# Values estimated by a neural network

| Compound | Space group | Case | Functional | Ionization potential (IP) [eV] |
|---|---|---|---|---|
| Rb4Al5In5Ag6Te20 | P21/c | (10-2) surface | ML-r2SCAN | 4.78 |